{"formula": "AlSn/hafnium silicate", "xc": "ML-r2SCAN", "remark": "a learned potential made the glass; this method failed a lab check", "gate electrode EWF [eV]": 4.14}
{"formula": "crystalline TiTaN2/alumina", "xc": "ML-r2SCAN", "remark": "a learned potential made the glass; this method failed a lab check", "gate electrode EWF [eV]": 4.97}
{"formula": "crystalline ZrTi/hafnium oxide", "xc": "ML-r2SCAN", "remark": "a learned potential made the glass; this method failed a lab check", "gate electrode EWF [eV]": 3.59}
{"formula": "CuIn on amorphous Al2O3 with 2 O/nm² between them", "xc": "ML-r2SCAN", "remark": "a learned potential made the glass; this method failed a lab check", "gate electrode EWF [eV]": 4.69}
{"formula": "YZr on amorphous HfSiO4", "xc": "ML-r2SCAN", "remark": "a learned potential made the glass; this method failed a lab check", "gate electrode EWF [eV]": 3.71}
{"formula": "crystalline IrC/hafnium oxide", "xc": "ML-r2SCAN", "remark": "a learned potential made the glass; this method failed a lab check", "gate electrode EWF [eV]": 4.65}
{"formula": "largely disordered AlBe/hafnium silicate", "xc": "ML-r2SCAN", "remark": "a learned potential made the glass; this method failed a lab check", "gate electrode EWF [eV]": 3.91}
{"formula": "Sb3Ag/alumina", "xc": "ML-r2SCAN", "remark": "a learned potential made the glass; this method failed a lab check", "gate electrode EWF [eV]": 4.55}
{"formula": "crystalline W3MoN4/hafnium silicate", "xc": "ML-r2SCAN", "remark": "a learned potential made the glass; this method failed a lab check", "gate electrode EWF [eV]": 5.17}
{"formula": "BiPt/hafnium silicate, with 4.5 O/nm² at the interface", "xc": "ML-r2SCAN", "remark": "a learned potential made the glass; this method failed a lab check", "gate electrode EWF [eV]": 5.17}
{"formula": "crystalline Nb3W/hafnium silicate", "xc": "ML-r2SCAN", "remark": "a learned potential made the glass; this method failed a lab check", "gate electrode EWF [eV]": 4.12}
{"formula": "largely disordered AlAu/zirconia", "xc": "ML-r2SCAN", "remark": "a learned potential made the glass; this method failed a lab check", "gate electrode EWF [eV]": 3.76}
{"formula": "crystalline VBiC2/alumina", "xc": "ML-r2SCAN", "remark": "a learned potential made the glass; this method failed a lab check", "gate electrode EWF [eV]": 4.20}
{"formula": "Co3Fe/alumina", "xc": "ML-r2SCAN", "remark": "a learned potential made the glass; this method failed a lab check", "gate electrode EWF [eV]": 4.43}
{"formula": "RuHf/zirconia", "xc": "ML-r2SCAN", "remark": "a learned potential made the glass; this method failed a lab check", "gate electrode EWF [eV]": 3.84}
{"formula": "Ti3Mn/alumina, with 2 O/nm² at the interface", "xc": "ML-r2SCAN", "remark": "a learned potential made the glass; this method failed a lab check", "gate electrode EWF [eV]": 3.68}
{"formula": "Os3Nb on amorphous Al2O3 with 2 O/nm² between them", "xc": "ML-r2SCAN", "remark": "a learned potential made the glass; this method failed a lab check", "gate electrode EWF [eV]": 4.57}
{"formula": "C3Pt on amorphous HfO2", "xc": "ML-r2SCAN", "remark": "a learned potential made the glass; this method failed a lab check", "gate electrode EWF [eV]": 4.39}
{"formula": "RuSn/hafnium oxide", "xc": "ML-r2SCAN", "remark": "a learned potential made the glass; this method failed a lab check", "gate electrode EWF [eV]": 4.37}
{"formula": "Ba3Os/silica", "xc": "ML-r2SCAN", "remark": "a learned potential made the glass; this method failed a lab check", "gate electrode EWF [eV]": 2.79}
{"formula": "largely disordered zinc/alumina", "xc": "ML-r2SCAN", "remark": "a learned potential made the glass; this method failed a lab check", "gate electrode EWF [eV]": 3.96}
{"formula": "CaSc on amorphous Al2O3 with 4.5 O/nm² between them", "xc": "ML-r2SCAN", "remark": "a learned potential made the glass; this method failed a lab check", "gate electrode EWF [eV]": 3.18}
{"formula": "Ta3Ru/hafnium oxide, with 7 O/nm² at the interface", "xc": "ML-r2SCAN", "remark": "a learned potential made the glass; this method failed a lab check", "gate electrode EWF [eV]": 4.07}
{"formula": "Co3Ga/hafnium oxide", "xc": "ML-r2SCAN", "remark": "a learned potential made the glass; this method failed a lab check", "gate electrode EWF [eV]": 4.15}